Estimates for ideal, clean interfaces

Q: What does ML-estimated r2SCAN+rVV10 give for face-centered cubic Ag(110) on a cubic CaF₂(111) substrate (remark: this method failed a lab check: work of separation)?
A: The work of separation per unit area is 0.4 J m-2.

Q: What does ML-estimated r2SCAN+rVV10 give for Pm-3m MgAu(111) on Fddd RuAl2(001) (remark: this method failed a lab check: work of separation)?
A: The work of separation per unit area is 2.4 J m-2.

Q: What does ML-estimated r2SCAN+rVV10 give for trigonal CaI₂(0001) on a rhombohedral KTbS₂(10-14) substrate?
A: The work of separation per unit area is 0.2 J m-2.

Q: What does ML-estimated r2SCAN+rVV10 give for cubic YMg(111) on a cubic LaPt₂(111) substrate?
A: The work of separation per unit area is 3.2 J m-2.

Q: What does ML-estimated r2SCAN+rVV10 give for Im-3m Nb(111) on R-3m RbHoSe2(10-11) (remark: this method failed a lab check: work of separation)?
A: The work of separation per unit area is 1.3 J m-2.

Q: What does ML-estimated r2SCAN+rVV10 give for CsCl-type NdZn(100) on a tetragonal TiAl₃(112) substrate?
A: The work of separation per unit area is 2.6 J m-2.

Q: What does ML-estimated r2SCAN+rVV10 give for bcc Na(100) on a monoclinic Pt₆Si₅(001) substrate?
A: The work of separation per unit area is 1.8 J m-2.

Task: estimate the ML-estimated r2SCAN+rVV10 result for tetragonal Hf₃Si₂(100) on a CsCl-type LiTl(111) substrate.
Answer: work of separation per unit area 2 J m-2